{"formula": "hexagonal PtSn (10-10)/cubic TaIr3 (111) interface", "xc": "ML-r²SCAN+rVV10", "remark": "this method failed a lab check", "work of separation [J/m²]": 2.96}
{"formula": "cubic Li2S (110)/orthorhombic Sb2Se3 (100) interface", "xc": "ML-r²SCAN+rVV10", "remark": "this method failed a lab check", "work of separation [J/m²]": 0.31}
{"formula": "CrB-type TaB (001)/cubic Co2MnSi (110) interface", "xc": "ML-r²SCAN+rVV10", "remark": "this method failed a lab check", "work of separation [J/m²]": 4.42}
{"formula": "P21/m MoTe2(001) on P63mc ZnS(0001)A [4H polytype]", "xc": "ML-r²SCAN+rVV10", "remark": "this method failed a lab check", "work of separation [J/m²]": 0.26}
{"formula": "Fm-3m Pt(100) on Ibam Ba2ZnBi2(010)", "xc": "ML-r²SCAN+rVV10", "remark": "this method failed a lab check", "work of separation [J/m²]": 2.28}
{"formula": "rhombohedral InF3 (01-12)/hexagonal Ba4Ta2O9 (0001) interface, fit 2", "xc": "ML-r²SCAN+rVV10", "remark": "this method failed a lab check", "work of separation [J/m²]": 0.45}
{"formula": "orthorhombic Co2Si (001)/hexagonal InGaO3 (0001) interface, fit 2", "xc": "ML-r²SCAN+rVV10", "remark": "this method failed a lab check", "work of separation [J/m²]": 1.77}
{"formula": "C2/c SrAl4O7(001) on I-42d CdGeAs2(101)", "xc": "ML-r²SCAN+rVV10", "remark": "this method failed a lab check", "work of separation [J/m²]": 0.86}
{"formula": "tetragonal InGaP2 (001) [zincblende (100)]/cubic ZrRu (111) interface", "xc": "ML-r²SCAN+rVV10", "remark": "this method failed a lab check", "work of separation [J/m²]": 3.55}
{"formula": "L12 VIr3 (100)/orthorhombic BaMgF4 (010) interface", "xc": "ML-r²SCAN+rVV10", "remark": "this method failed a lab check", "work of separation [J/m²]": 0.77}
{"formula": "cubic Sc4C3 (100)/α-CdP2 (100) interface", "xc": "ML-r²SCAN+rVV10", "remark": "this method failed a lab check", "work of separation [J/m²]": 1.82}
{"formula": "tetragonal Cu2HgGeS4 (001)/PuBr3-type DyCl3 (001) interface", "xc": "ML-r²SCAN+rVV10", "remark": "this method failed a lab check", "work of separation [J/m²]": 0.24}